At the ML-r2SCAN meta-GGA level, β-calcium nitride (at T = 300 K) shows a four-phonon share of heat-carrying phonon scattering in per cent of 4.2.
According to ML-r²SCAN+rVV10, Ag2 Ba1 S3 Se1 Si1 (Cm) (at T = 300 K) has a four-phonon share of heat-carrying phonon scattering in per cent of 19.